Approximate values from a learned model for materials that may not exist (not first-principles results).

Mg6ZnO7 (R-3) by ML-HSE → E$_{form}$ -2.61 eV/atom
cubic P$_{6}$Pd$_{7}$Sc$_{4}$(100) (Im$\bar{3}$m, cubic) by ML-r²SCAN → electron work function 4.01 eV
monoclinic Mg$_{3}$Sc$_{2}$Y$_{4}$ (P2/m, monoclinic) by ML-r²SCAN → bulk modulus K 43.0 GPa
monoclinic AlO$_{8}$TaW$_{2}$ (P2/c, monoclinic), for T = 300 K by ML-r²SCAN+U → lattice thermal conductivity κ$_{l}$ in the absence of isotopic disorder 10.8 W/(m·K)
monoclinic Nb$_{2}$O$_{5}$ (diniobium pentoxide) (Cm, monoclinic), W-for-Nb substitution by ML-HSE (remark: further charges may be stable) → acceptor ionization energy (−/0) 3.91 eV
Tc dissolved in Cu at 800 K by ML-r²SCAN → Gibbs free energy of grain boundary segregation -0.29 eV
amorphous Se35As34Al31 oxide by ML-r²SCAN (remark: a learned potential made the glass) → static relative permittivity ε$_{r}$ 7.17
As2Te2Se (R-3m), interstitial N by an ML model of the study of a defect (r²SCAN+rVV10, against HSE06's band edges) (remark: further charges may be stable) → E$_{form}$ (mid-gap Fermi level, growth conditions favoring the defect) 3.02 eV
Si$_{0.62}$C$_{0.34}$O$_{0.04}$ glass (mass density 2.287 g cm⁻³) by ML-r²SCAN+rVV10 (remark: a learned potential made the glass) → Young's modulus (Y) 137 GPa
Nb(110)/monolayer GaSe by ML-r²SCAN+rVV10 → energy per unit area to separate the interface into unrelaxed slabs 3.68 J m⁻²
Ti4CN (P2/m), (132) surface by ML-LDA → electron work function 4.06 eV
AuIn$_{2}$(111)/monolayer MoS$_{2}$ by ML-r²SCAN+rVV10 with HSE06 band edges (remark: this method failed a lab check) → Schottky barrier Φ$_{n}$ 0.42 eV
SrMnCuGe2 (Pmmm) by ML-r²SCAN → E$_{form}$ -0.38 eV/atom
trigonal TiTe$_{2}$(0001) on top of rock-salt PbPo(110) by ML-r²SCAN+rVV10 with HSE06 band edges (remark: this method failed a lab check) → Schottky barrier Φ$_{n}$ 0.20 eV
amorphous Zn57Ge23Si14W6 oxide by ML-r²SCAN+rVV10 (remark: a learned potential made the glass) → Young's modulus (Y) 77 GPa
ZnSn7BiSb5 (R3m) by ML-r²SCAN+rVV10 → Drude plasma energy ħΩ_p 2.14 eV
Sn(100)/rutile-type GeO$_{2}$(110) interface by ML-r²SCAN+rVV10 with HSE06 band edges → Schottky barrier Φ$_{n}$ 0.53 eV
cubic NiO$_{4}$Sr$_{3}$(110) (I$\bar{4}$3m, cubic), from the bulk band edges by ML-r²SCAN → ionization energy 3.53 eV
stack with a mixed oxide of cerium (75%) and scandium (25%) between amorphous SiO$_{2}$ and amorphous HfO$_{2}$ by ML-r²SCAN (remark: a learned potential made the glass; this method failed a lab check; the HfO2 is largely crystalline) → Vth change -0.438 V
tetragonal Co$_{9}$Ge$_{4}$La(112) (I4/mcm, tetragonal) by ML-r²SCAN → surface energy γ 1.78 J m⁻²
cubic AlIn$_{7}$Sb$_{8}$ (F$\bar{4}$3m, cubic), Rh-for-Al substitution by ML-r²SCAN+rVV10 with HSE06 band edges (remark: further charges may be stable) → acceptor ionization energy (−/0) 0.35 eV
triclinic AgBS$_{5}$Zn$_{3}$ (P1, triclinic) by ML-r²SCAN → lattice contribution to the thermal conductivity at 300 K (directional average, single isotope per element, r2SCAN + BTE) 3.3 W/(m·K)
monoclinic As$_{7}$Be$_{3}$GaGe$_{3}$Si$_{6}$(10$\bar{1}$) (Pm, monoclinic) by ML-r²SCAN → surface energy γ 1.06 J m⁻²
orthorhombic Ag$_{3}$Cl$_{40}$Cs$_{21}$Cu$_{8}$ (Ibam, orthorhombic) by ML-r²SCAN+rVV10 → m$_{h}$ 7.6 m₀
amorphous Ti41Si30Hf20La9 oxide by ML-r²SCAN+rVV10 (remark: a learned potential made the glass) → Young's modulus (Y) 99 GPa
face-centered cubic Pd(100)/bct In(110) stack by ML-r²SCAN+rVV10 (remark: this method failed a lab check) → work of separation per unit area 3.46 J m⁻²
Hf2TaMnCr8 (F-43m) by ML-r²SCAN → room-temperature resistivity 43.5 μΩ-cm
rhombohedral Bi (elemental bismuth) (R$\bar{3}$m, rhombohedral), dilute Y impurity by ML-r²SCAN+rVV10 → solution energy E$_{sol}$ (elemental solute reference) -0.85 eV
film of scheelite-type CaWO$_{4}$(001) on tetragonal Pb$_{2}$ZrTiO$_{6}$(110) [perovskite (100)] by ML-r²SCAN+rVV10 with HSE06 band edges → valence band step from Pb$_{2}$ZrTiO$_{6}$ to CaWO$_{4}$ -2.44 eV
monoclinic Ba$_{3}$InSi (C2/m, monoclinic) by ML-r²SCAN → bulk modulus K 19.0 GPa
monoclinic CaCu$_{4}$La (C2/m, monoclinic) by ML-r²SCAN → E$_{form}$ -0.12 eV/atom
WRh2 (Immm), (011) surface by ML-GGA-PBEsol → electron work function 4.90 eV